Surrogate-model predictions

crystal  space group  case  functional  remark  result
wurtzite AlN  -  Na_Al-Sc_Al complex  estimated HSE06  shallow levels aren't counted  position of the +1/0 level above the VBM 0.39 eV
rutile GeO2  -  Ca_Ge substitutional defect in the first coordination shell of the Al_Ge substitutional defect  estimated HSE06  shallow levels aren't counted  charge transition level (0/-1) below the conduction band minimum 2.95 eV
HfO2  -  +4 state of W atom at an interstitial site, polar orthorhombic  ML-predicted HSE06  -  migration barrier 2.81 eV
wurtzite GaN  -  Mn_Ga-Co_i complex  estimated HSE06  -  binding energy (positive if they attract) (Fermi level at mid-gap) 1.23 eV
InGaZnO4  P2/m  1NN complex of the As_Zn substitutional defect with substitutional Sb on the Zn site, an ordered alloy  estimated HSE06  shallow levels aren't counted  location of ε(+3/+2) above the valence band edge 1.76 eV
zinc-blende BAs  -  Be in place of one B atom paired with La in place of one B atom  surrogate HSE06  -  equilibrium binding energy at the conduction band's bottom 0.06 eV
3C-GaP  -  Cd at a site normally held by Ga directly beside substitutional As on the Ga site  ML-predicted HSE06  -  neutral complex dissociation energy 1.69 eV
bixbyite Sc2O3  -  Ti_Sc-Mn_i complex  surrogate HSE06  shallow levels aren't counted  transition level above valence band (+5/+4) 0.68 eV
hexagonal La2O3  -  complex of a Ge_La substitution and a Te_O substitution  ML-estimated HSE06  shallow levels aren't counted  thermodynamic charge transition level (-1/-3) from the valence band 4.46 eV
fluorite CaF2  -  first-neighbour pair formed by a single N atom replacing F and W occupying one Ca site  ML-predicted HSE06  -  binding energy of the complex formed via N_F(-2) + W_Ca(+1) → N_F–W_Ca(-1) 2.62 eV
tetragonal SrTiO3  -  C on Ti's site next to Mg on Ti's site  ML-predicted HSE06  shallow levels aren't counted  ε(0/-2) above the valence band maximum 0.92 eV
4H-SiC  -  Na interstitial directly beside Cl substituting for C  ML-predicted HSE06  shallow levels aren't counted  energy of the +2/+1 transition above the valence band top 2.07 eV
silicon  -  diffusing W interstitials in the +1 charge state  ML-HSE06  -  hopping barrier for long-range diffusion 1.66 eV
β-Ga2O3  -  Li substituting for Ga with one O atom in an interstitial position as its nearest neighbour  estimated HSE06  shallow levels aren't counted  -2/-4 thermodynamic level (from VBM) 4.1 eV
zinc-blende ZnS  -  Ca at a site normally held by Zn and N occupying one S site side by side  surrogate HSE06  -  complex binding energy for total charge -1 0.36 eV
HfSiO4  I41/amd  interstitial F atom adjacent to the Br_O substitutional defect  surrogate HSE06  -  binding energy for Br_O(+1) + F_i(0) → Br_O–F_i(+1) 0.95 eV
bixbyite In2O3  Ia-3  Ca on the In site paired with a Be_i interstitial  ML-estimated HSE06  -  binding energy for E_F pinned at the conduction band's bottom 1.25 eV
orthorhombic Si2N2O  -  interstitial C as a nearest neighbour of a single Lu atom replacing Si  estimated HSE06  -  neutral complex dissociation energy 2.63 eV
rhombohedral YOF  -  Ru interstitial [+3]  estimated r2SCAN  -  migration energy 1.84 eV
zircon (ZrSiO4)  -  substitutional tantalum on the silicon sublattice beside a sulfur atom occupying an oxygen site  ML-predicted HSE06  shallow levels aren't counted  +1/0 level, VBM-referenced 5.06 eV
2H-MoS2  -  Te on S's site next to interstitial Mn  surrogate HSE06  -  energy released by the reaction Te_S(0) + Mn_i(+1) → Te_S–Mn_i(+1) 0.03 eV
rutile SnO2  -  Hf substituting for Sn directly beside N substituting for O  ML-HSE06  -  complex binding energy, Hf_Sn(0) + N_O(-1) → Hf_Sn–N_O(-1) -0.13 eV
diamond (C)  -  single Fe interstitial and a single O atom replacing C on neighbouring sites  surrogate HSE06  shallow levels aren't counted  ε(+1/0) above the valence band maximum 2.26 eV
zinc-blende ZnSe  -  Ca_Zn-Ta_Zn pair  ML-predicted HSE06  -  binding energy (positive if they attract) (between neutral defects) 0.1 eV
GaSb  -  S interstitial with charge 0, zinc-blende  surrogate r2SCAN  -  diffusion barrier 0.87 eV
zinc-blende CdTe  -  F on Te's site next to Hf on Cd's site  ML-predicted HSE06  -  complex binding energy, F_Te(-1) + Hf_Cd(+2) → F_Te–Hf_Cd(+1) 1.11 eV
TiO2  P42/mnm  Ca hopping via vacancies, rutile, on Ti's site, paired with a vacancy of Ti, charge -6  estimated HSE06  -  migration barrier 1.85 eV
bixbyite Y2O3  -  extra, interstitial F atom beside a Te_O substitution  ML-predicted HSE06  -  association energy for Te_O(0) + F_i(-1) → Te_O–F_i(-1) 0.6 eV
cubic GaAs  -  Li_Ga substitutional defect in the first coordination shell of a single Si atom replacing As  ML-estimated HSE06  -  binding energy (positive if they attract) (between neutral defects) 0.67 eV
θ-Al2O3  -  +3 state of P on interstitial sites  estimated r2SCAN  -  migration barrier 1.86 eV
zinc-blende InP  -  selenium in place of one phosphorus atom beside substitutional aluminum on the indium sublattice  ML-HSE06  -  binding energy at E_F = the valence band's top -0.05 eV
ZrO2  P42/nmc  -2 state of Si on the O site paired with a O vacancy, tetragonal  ML-r2SCAN  -  migration barrier 3.07 eV